{"formula": "orthorhombic Na4WSe4S", "sg": "Pna2_1", "xc": "ML-r²SCAN", "bulk modulus B [GPa]": 21}
{"formula": "rhombohedral HfInZn2", "sg": "R-3", "xc": "ML-r²SCAN", "bulk modulus B [GPa]": 102}
{"formula": "triclinic C2H10N2La2O16S4", "sg": "P-1", "xc": "ML-r2SCAN+rVV10", "bulk modulus B [GPa]": 40}
{"formula": "orthorhombic CaLa2Ga4Co", "sg": "Pnma", "xc": "ML-r²SCAN", "bulk modulus B [GPa]": 57}
{"formula": "orthorhombic boron oxyfluoride", "sg": "Fddd", "xc": "ML-r²SCAN", "bulk modulus B [GPa]": 14}
{"formula": "hexagonal DyCuAl", "sg": "P-62m", "xc": "ML-r²SCAN", "bulk modulus B [GPa]": 90}
{"formula": "hexagonal Rb3Pt2AuY3", "sg": "P-62m", "xc": "ML-r²SCAN", "bulk modulus B [GPa]": 22}
{"formula": "Cu2Pt6AuSe12", "sg": "Amm2", "xc": "ML-r²SCAN", "bulk modulus B [GPa]": 95}
{"formula": "Y2Ca3Nb", "sg": "Fmmm", "xc": "ML-r²SCAN", "bulk modulus B [GPa]": 28}
{"formula": "Bi2MnTiO6", "sg": "R3", "xc": "ML-r2SCAN+U", "bulk modulus B [GPa]": 84}
{"formula": "tetragonal BaAsMn2Se5", "sg": "P4/nmm", "xc": "ML-r2SCAN+U", "bulk modulus B [GPa]": 37}
{"formula": "monoclinic ScGa6B4Mo4Rh", "sg": "Pm", "xc": "ML-r²SCAN", "bulk modulus B [GPa]": 184}